Estimated by a model fitted to DFT

Q: What does ML-estimated HSE06 give for interstitial Cu next to interstitial Cu in alpha-quartz SiO2 (space group P3221) (remark: shallow levels aren't counted)?
A: The transition level above valence band (0/-2) is 7.12 eV.

Task: estimate the ML-HSE06 result for the complex formed by a vanadium interstitial and a Sc atom occupying a Hf lattice site in monoclinic HfO2 (space group P21/c) (remark: shallow levels aren't counted).
Answer: (−1/−2) level relative to the valence band maximum 5.16 eV

Task: estimate the estimated HSE06 result for a nearest-neighbor pair of Y at a Mo site and a Hf atom occupying a Mo site in 2H-MoS2 (space group P63/mmc) (remark: shallow levels aren't counted).
Answer: E(-2/-3) − E_VBM 1.15 eV

Q: What does estimated HSE06 give for the Li_Al substitutional defect adjacent to the Si_O substitutional defect in α-Al2O3 (remark: shallow levels aren't counted)?
A: The thermodynamic charge transition level (+4/+3) from the valence band is 1.91 eV.

Q: What does ML-estimated HSE06 give for a N vacancy paired with a Be interstitial in wurtzite GaN (remark: shallow levels aren't counted)?
A: The +3/+1 level relative to the VBM is 1.56 eV.

Task: estimate the estimated HSE06 result for substitutional W on the In site next to the S_O substitutional defect in bixbyite In2O3 (space group Ia-3) (remark: shallow levels aren't counted).
Answer: transition level above valence band (+7/+5) 0.06 eV